Estimates, from a fitted model

% O6 Pt1 Sr2 Zr1: ML-estimated band gap = 2.56 eV

K4NO3P; ML-estimated index of refraction; 1.5